1. Ag3GdF6 [I4/mmm]: ML-r²SCAN+U electron mass (along c) 0.6 m_e
2. MgSnN [C2/m, No. 12]: ML-r²SCAN+rVV10 permittivity at 633 nm (ε1) -1
3. Ca₈ZnBiAu₇ [Pm-3m, No. 221]: ML-DFT-r2SCAN reflectance (450 nm) 46 %
4. Y₂ScSb₃ [P4/mmm, No. 123]: ML-DFT-r2SCAN interband ε2 (2 eV) 13
5. YNiGa2Be4 [Immm]: ML-DFT-r2SCAN absorption of a small sphere in water (700 to 1350 nm) 6.1 μm²/μm³
6. Ca₃Hf₂Zn₃In₇ [Cmcm, No. 63]: ML-DFT-r2SCAN reflectance (450 nm) 57 %
7. Y3Fe3PtGe2 [P-62m]: ML-DFT-r2SCAN interband ε2 (3 eV) 13
8. Y₂Pt₄ZnGa₃ [P-4m2, No. 115]: ML-DFT-r2SCAN interband ε2 (1.5 eV) 21